Estimates, from a fitted model

For each compound: ML-estimated Debye temperature [kelvin]; ML-estimated volume per atom V₀ [Å³]; ML-estimated modulus of elasticity [GPa]
Gd2Zn3Cu9N7: 339, 12.5, 130
Sr8Ga14.13Si31.87: 368, 20, 100
K0.95Ni1.86S1.5Se0.5: 249, 19.0, 55
La5Sn3: 195, 33, 70
LaV6Si6: 597, 14.8, 270
Ta3Sb7: 305, 23, 180
YGa4F: 318, 17.7, 100
Ge2Bi2S5: 217, 24, 53
Na10Ga6Ge3: 267, 24, 40
Gd8Cu: 176, 31, 51
TiPSe13: 162, 28, 24
GdPtCu4: 272, 14.9, 130
K1.2Na4.8Se7Sn2: 175, 29, 24
Na5SbO5: 421, 13.8, 77
GaAs0.92P0.08: 350, 22, 110
LaGe2 (Fd-3m): 236, 23, 66
CaCuSn: 290, 22, 80
ordered Ba0.5Sr0.5Mg: 195, 38, 28
Ge2Rh: 340, 15.9, 150
Ga8SeRh4 (#142): 299, 15.8, 150
Rh4Si4Tm: 435, 14.8, 230
Zr1.92Ni2Sn1.08: 359, 17.1, 180
LiZn(SeO4)F (#2): 381, 11.8, 75
Cs3CdAsSe4: 128, 37, 20
CaSrTe2O7 (#40): 371, 14.0, 120
Te2Pt0.8Au0.2: 199, 25, 78
TbGa2Co2.88Rh0.12: 388, 15.0, 180
BaAlP (P63/mmc): 318, 27, 78
CeRh6As4: 305, 15.7, 180
RbNaTe: 165, 37, 23
CsNi2S2: 198, 22, 46
Ba0.33CuNiO4Sr0.67: 380, 11.9, 130